Estimates for ideal, clean interfaces

Calculations on tetragonal dizirconium silicide (211)/CsCl-type PrHg(100) with ML-predicted r2SCAN+rVV10 yield a work of separation of 2.4 J/m².

Calculations on Fm-3m LiF(100) on I4/mmm Ca4As2O(001) with ML-predicted r2SCAN+rVV10 yield a work of separation of 0.4 J/m².

Calculations on hexagonal niobium diboride (10-11)/rhombohedral iron borate (10-14) with ML-predicted r2SCAN+rVV10 (remark: this method failed a lab check: work of separation) yield a work of separation of 1.5 J/m².

With ML-predicted r2SCAN+rVV10, we obtain for rhombohedral LiPb(11-20)/cubic cesium hexachloroplatinate (110) (remark: this method failed a lab check: work of separation) a work of separation of 0.6 J/m².

Calculations on orthorhombic calcium titanate (010)/orthorhombic palladium disulfide (001) with ML-predicted r2SCAN+rVV10 yield a work of separation of 0.7 J/m².

With ML-predicted r2SCAN+rVV10, we obtain for fcc gold(110)/orthorhombic ScAlN2(110) [wurtzite (10-10)] (remark: this method failed a lab check: work of separation) a work of separation of 1.8 J/m².

Calculations on MoSi2-type TaNi2(001)/tetragonal germanium dioxide (101) with ML-predicted r2SCAN+rVV10 (remark: this method failed a lab check: work of separation) yield a work of separation of 2.6 J/m².

Calculations on hexagonal Pt2Si3(0001)/tetragonal strontium orthotitanate (001) with ML-predicted r2SCAN+rVV10 (remark: this method failed a lab check: work of separation) yield a work of separation of 1.5 J/m².

With ML-predicted r2SCAN+rVV10, we obtain for anti-ThCr2Si2-type La2BiO2(101)/trigonal dititanium oxide (01-11) a work of separation of 1.8 J/m².

With ML-predicted r2SCAN+rVV10, we obtain for tetragonal niobium arsenide (103)/cubic lanthanum dihydride (110) a work of separation of 1.6 J/m².

Calculations on P63/mmc Nb2GaC(0001) on Pm-3m TiRu(111) with ML-predicted r2SCAN+rVV10 yield a work of separation of 4.6 J/m².

Calculations on fcc nickel(110)/cubic CoGa(110) with ML-predicted r2SCAN+rVV10 yield a work of separation of 3.8 J/m².

Calculations on trigonal Ti6O(0001)/rhombohedral Pt3Te4(0001) with ML-predicted r2SCAN+rVV10 yield a work of separation of 2.5 J/m².

With ML-predicted r2SCAN+rVV10, we obtain for orthorhombic CaAg(010)/rhombohedral NaRhO2(10-14) (remark: this method failed a lab check: work of separation) a work of separation of 1.8 J/m².

Calculations on Pm-3m BaSnO3(100) on Pnma SrHfO3(101) with ML-predicted r2SCAN+rVV10 yield a work of separation of 3.1 J/m².

Calculations on fcc platinum(110)/orthorhombic silicon disulfide (110) with ML-predicted r2SCAN+rVV10 (remark: this method failed a lab check: work of separation) yield a work of separation of 1 J/m².